Formula, Symmetry, Case, Functional, Remark, Result
(010)-oriented UMo23N48 surface, No. 21, -, ML-r²SCAN, -, ionization energy 5.15 eV
CdZnTe2, No. 115, "Bi atom occupying a Cd lattice site, in the growth that favours it most", ML-r2SCAN+rVV10 with HSE06 band edges, further charges may be stable, formation energy with Fermi level in mid gap 1.12 eV
Mn4Cr3In3Ru3F32, No. 8, -, ML-r2SCAN+U, without LO-TO splitting, highest zone-center phonon frequency 621 cm-1
NiCr2S4, Fd-3m, (311) surface, ML-r2SCAN+rVV10, -, surface energy 1.09 J/m2